ML-r²SCAN gives BiCu2SbSe4 (Pmn21) a CBM effective mass of 0.43 m_0.
ML-r²SCAN predicts that SmBiW2O9 (Pnma) has a CBM effective mass of 2.04 m_0.
ML-r²SCAN gives SrYbTmO4 (P-1) a CBM effective mass of 39 m_0.
ML-r²SCAN predicts that SeO3 (selenium(VI) oxide) (Pnna) has a CBM effective mass of 0.65 m_0.
ML-r²SCAN predicts that SbAg2AsS4 (I-42m) has a CBM effective mass of 0.59 m_0.
ML-HSE06 with spin-orbit coupling where it matters, over all directions predicts that Sn4Te3Se (P2/c) has a CBM effective mass of 0.155 m_0.
ML-r²SCAN gives LaThSiO4N (P21/c) a CBM effective mass of 7.8 m_0.
ML-r²SCAN+rVV10 gives Ho4Te3S4 (P-1) a CBM effective mass of 0.43 m_0.
ML-r²SCAN+rVV10 predicts that C9H20Cl2O4Ti (P-1) has a CBM effective mass of 31 m_0.
ML-r²SCAN gives AgCuV2O6 (C2/c) a CBM effective mass of 3.3 m_0.
ML-r²SCAN+rVV10 predicts that C12H10Mn2O11S2 (C2/c) has a CBM effective mass of 6.7 m_0.
ML-r²SCAN+U predicts that NaGe3(SO4)2(OH)6 (R-3m) has a CBM effective mass of 0.57 m_0.
ML-r²SCAN+rVV10 predicts that C14H12BrNO4 (C2) has a CBM effective mass of 7.7 m_0.
ML-r²SCAN+rVV10 gives C8H11Cl2NaN2 (P-1) a CBM effective mass of 6.0 m_0.
ML-r²SCAN, without spin-orbit coupling, over all directions gives RhHf7(P2O7)8 (P1) a CBM effective mass of 20.6 m_0.
ML-r²SCAN gives Ba3Sr3Lu4S2O10 (C2/c) a CBM effective mass of 0.77 m_0.